Rough figures, taken from calculations and perturbed at random.

Turning to a (10-13) grain boundary in Ru with C for its roomy atom, the approximate r²SCAN (VASP, on a learned potential's structure, cutoff ev: 450, mesh ang: 32, semicore: True) average segregation energy per defect amounts to 1.2 eV.
For the Ru (11-24) grain boundary with O at interstitial site 2, approximate r²SCAN (VASP, on a learned potential's structure, cutoff ev: 450, mesh ang: 32, semicore: True) gives the average segregation energy per defect as -1.85 eV.
As for the Ru (11-22) grain boundary with O at interstitial site 3, the average segregation energy per defect with approximate r²SCAN (VASP, on a learned potential's structure, cutoff ev: 450, mesh ang: 32, semicore: True) comes out at -0.5 eV.
For a Σ9(221) grain boundary in Mo, second form, with its roomy atom taken out, the average segregation energy per defect expected from approximate r²SCAN (Ansatz, on a learned potential's structure, mesh ang: 32) is about -3.22 eV.
The approximate LDA (Quantum ESPRESSO, on a learned potential's structure, mesh ang: 38) functional places the average segregation energy per defect for the Σ = 11 (113) boundary in copper with sulfur segregated to the large-volume substitutional site in a supercell 3 times the base cell at about -0.93 eV.
Checked the approximate r²SCAN average segregation energy per defect for the Ru (10-15) GB with a vacancy at the compressed site (2× supercell) and got -1.6 eV.
Based on approximate LDA (Quantum ESPRESSO, on a learned potential's structure, mesh ang: 32), the average segregation energy per defect for the (10-13) ruthenium grain boundary containing a substitutional sulfur impurity at its compact site is estimated at -0.84 eV.
Evaluating the average segregation energy per defect for the Ru (21-30) grain boundary (structure 2) with C at interstitial site 1 with approximate r²SCAN (Ansatz, on a learned potential's structure, coarse mesh, cutoff ev: 650) gives about -0.9 eV.
Checked the approximate r²SCAN (Ansatz, on a learned potential's structure, mesh ang: 32) average segregation energy per defect for a Σ11(332) GB in Rh with interstitial C at site 1 and got 0.0 eV.
The approximate r²SCAN (Ansatz, on a learned potential's structure, mesh ang: 32) prediction for the average segregation energy per defect of the ruthenium (20-23) grain boundary containing interstitial carbon (site 3), substitutional sulfur (loose site) and a host vacancy (tight site) is about -1.9 eV.
For the vacancy-containing Ir Σ9(221) GB (host atom missing from the site with large free volume), the average segregation energy per defect at the approximate HSE06 (Ansatz, on a learned potential's structure, coarse mesh) level of theory is -1.9 eV.
Approximate r²SCAN average segregation energy per defect for a (10-11) ruthenium grain boundary with boron atoms occupying interstices 1 and 3: -1.72 eV.
The entry for a Σ9(221) coincidence-site-lattice boundary in cobalt hosting boron in interstitial cavity no. 1 records the approximate r²SCAN average segregation energy per defect as about -1.41 eV.
For reference, the approximate HSE06 (VASP, on a learned potential's structure, coarse mesh) average segregation energy per defect for the C-decorated Σ11(113) Cu GB (interstitial positions 1 and 3 occupied, 3-fold cell) is -0.74 eV.
If you need the average segregation energy per defect for a Σ3(112) grain boundary in W with H at interstitial site 1 and Si at the roomy substitutional site, approximate r²SCAN (Ansatz, on a learned potential's structure, coarse mesh) gives -0.6 eV.
Result for a Σ27(115) grain boundary in Ir, second form, with H for its tight atom, approximate r²SCAN (Ansatz, on a learned potential's structure, mesh ang: 45) level, average segregation energy per defect: about -0.61 eV.
Note that the approximate r²SCAN average segregation energy per defect for a Σ19(331) grain boundary in Rh with H in hole 2 and Cl for its roomy atom is -1.69 eV.
For reference, the approximate r²SCAN (Ansatz, on a learned potential's structure, coarse mesh) average segregation energy per defect for the Ru (10-14) grain boundary with O at interstitial site 1 is about -2.38 eV.
